Machine-learning estimates, not calculations

Ti₂O (101̄0) on an Ir (111) substrate by ML-predicted r2SCAN+rVV10 → work of separation W_sep 6.23 J m-2
GaSb (110) on a cubic CdSe (110) substrate by ML-predicted r2SCAN+rVV10 → work of separation W_sep 1.12 J m-2
YP (100) on a NiAs (101̄1) substrate by ML-predicted r2SCAN+rVV10 → work of separation W_sep 1.6 J m-2
AlInAs₂ (100) [zincblende (110)] on a Ba₂ZrO₄ (001) substrate by ML-predicted r2SCAN+rVV10 → work of separation W_sep 0.59 J m-2
ZrSi₂ (021) on a δ-NbN (100) substrate by ML-predicted r2SCAN+rVV10 → work of separation W_sep 1.89 J m-2
BaMgF₄ (010) on a Ge (110) substrate by ML-predicted r2SCAN+rVV10 → work of separation W_sep 0.42 J m-2
TbHg (100) on an YSF (101̄0) substrate by ML-predicted r2SCAN+rVV10 (remark: this method failed a lab check: work of separation) → work of separation W_sep 1.43 J m-2
NbPd₃ (101) on a Hf (0001) substrate by ML-predicted r2SCAN+rVV10 → work of separation W_sep 4.38 J m-2
Cmcm CsCuO(100) on R-3c Al2O3(01-12) by ML-predicted r2SCAN+rVV10 → work of separation W_sep 1.02 J m-2
IrO₂ (100) on a hexagonal NbN (101̄0) substrate by ML-predicted r2SCAN+rVV10 → work of separation W_sep 1.49 J m-2
Fm-3m Au(110) on Amm2 BaTiO3(100) by ML-predicted r2SCAN+rVV10 (remark: this method failed a lab check: work of separation) → work of separation W_sep 1.05 J m-2
P21/m TaSe3(10-1) on P2/c GdTaO4(010) by ML-predicted r2SCAN+rVV10 (remark: this method failed a lab check: work of separation) → work of separation W_sep 0.29 J m-2